Estimated by a model fitted to DFT

According to surrogate r2SCAN+rVV10, hexagonal Zr3Al3C5(0001)/tetragonal CuInSe2(101) (remark: this method failed a lab check: work of separation) has a work of separation of 1.8 J/m².

According to surrogate r2SCAN+rVV10, AgMg(110) on LaOBr(001) (matlockite structure) (remark: this method failed a lab check: a work of adhesion's change between two substrates) has a work of separation of 0.24 J/m².

At the surrogate r2SCAN+rVV10 level, cubic Pd(110)/cubic LaRu2(111) shows a work of separation of 3.78 J/m².

At the surrogate r2SCAN+rVV10 level, the Ti(0001)/antifluorite-type Na2O(111) interface (remark: this method failed a lab check: a work of adhesion's change between two substrates) shows a work of separation of 1 J/m².

According to surrogate r2SCAN+rVV10, monoclinic PbTi3O7(001)/cubic LiF(100) has a work of separation of 0.57 J/m².

At the surrogate r2SCAN+rVV10 level, tetragonal Ba2PbO4(110)/rhombohedral RbLuO2(0001) shows a work of separation of 0.51 J/m².

At the surrogate r2SCAN+rVV10 level, the CoAl(110)/rhombohedral trifluoride-type AlF3(10−10) interface (remark: this method failed a lab check: a work of adhesion's change between two substrates) shows a work of separation of 0.26 J/m².

According to surrogate r2SCAN+rVV10, hexagonal ZrTe(10-10)/orthorhombic Ba2PdF6(100) (remark: this method failed a lab check: work of separation) has a work of separation of 0.71 J/m².

At the surrogate r2SCAN+rVV10 level, cubic NdHg(111)/hexagonal ZrTe(10-10) shows a work of separation of 1.24 J/m².

According to surrogate r2SCAN+rVV10, cubic SrPd2(110)/TaN(10-11) [P-62m] has a work of separation of 2.52 J/m².

At the surrogate r2SCAN+rVV10 level, the Fe(110)/shcherbinaite-type V2O5(001) interface (remark: this method failed a lab check: a work of adhesion's change between two substrates) shows a work of separation of 1.58 J/m².

At the surrogate r2SCAN+rVV10 level, orthorhombic ZrSi(010)/tetragonal Ga2AsP(100) [zincblende (110)] (remark: this method failed a lab check: work of separation) shows a work of separation of 1.34 J/m².

At the surrogate r2SCAN+rVV10 level, orthorhombic SrHfO3(101)/orthorhombic SiSe2(010) shows a work of separation of 0.38 J/m².

At the surrogate r2SCAN+rVV10 level, orthorhombic FeB(210)/rhombohedral NaErS2(10-14) (remark: this method failed a lab check: work of separation) shows a work of separation of 1.19 J/m².

According to surrogate r2SCAN+rVV10, Cmcm Zr3AlN(001) on Fm-3m CaF2(111) (remark: this method failed a lab check: work of separation) has a work of separation of 0.72 J/m².

According to surrogate r2SCAN+rVV10, cubic RuAl(110)/cubic YB6(110) has a work of separation of 4.04 J/m².